Formula, Symmetry, Case, Functional, Result
Ge3La2Pt4Ti, P-4m2, -, ML-r²SCAN, elastic modulus c11 192 GPa
BiSbTe3, Pnma, (001) surface plane, ML-r2SCAN+rVV10, predicted surface band gap 0.66 eV
AuCu2In3Sc3, P-62m, -, ML-r²SCAN, perceptual lightness L* 78.7
As3Ga2Li3Mo2O17, P-1, 300 K, ML-r²SCAN, lattice thermal conductivity along the c axis 2.47 W/mK
CrO2Y3, Pmmn, -, ML-r²SCAN, density ρ 5.19 g/cm^3
Ni5Co6Re, Immm, -, ML-r²SCAN, Θ_D 454 K
C12H8O4La2, P-1, -, ML-r2SCAN+rVV10 shifted to the HSE06 gap, "linear absorption coefficient (direct transitions, 589 nm) 0.0 per μm"
AsPSnZn, I212121, 300 K, ML-r²SCAN, κ_L 22.8 W/mK
Cs3AgMo2O8, P-3m1, -, ML-r2SCAN with spin–orbit coupling, spin-splitting coefficient α_CB 0.0000 eV Å
Hf3N2Ta, Cmcm, -, ML-r²SCAN, atomisation energy per atom 7.39 eV atom⁻¹
O12PaPu3Rb2, P-1, -, ML-r²SCAN, electron DOS effective mass 4.9 m_e
Al12Ga17, I-43m, -, ML-r²SCAN, "ε″ (interband, 3 eV) 5.97"
Br2Cl2FH3Li8, P2, -, ML-r2SCAN+rVV10, atomisation energy per atom 3.07 eV atom⁻¹
H6LaY, C2/m, -, ML-r²SCAN, total magnetic moment per atom 0.000 Bohr magnetons per atom
BaNb2O8Th, P-3m1, -, ML-r²SCAN, splitting of the top two valence bands 0.028 eV
BBaNbO5, P3121, -, ML-r²SCAN, effective mass of conduction electrons within the a–b plane 3.2 m_e